Estimated by a model fitted to DFT

rhombohedral RbSmO2(10-14)/cubic ScPtSb(110) was studied in ML-predicted r2SCAN+rVV10, where its work per unit area to separate the interface into two free surfaces equals 0.99 J/m2.
trigonal CaI2(0001)/tetragonal WO3(001) was studied in ML-predicted r2SCAN+rVV10, where its work per unit area to separate the interface into two free surfaces equals 0.17 J/m2.
Ir(111)/KMgF3(110) was studied in ML-predicted r2SCAN+rVV10 (remark: this method failed a lab check: a work of adhesion's change between two substrates), where its reversible work per unit area to separate the interface into two free surfaces equals 0.53 J/m2.
Within ML-predicted r2SCAN+rVV10, Fm-3m Au(111) on Pmmn Cu3Al(021) is found to have a work per unit area to separate the interface into two free surfaces of 2.77 J/m2.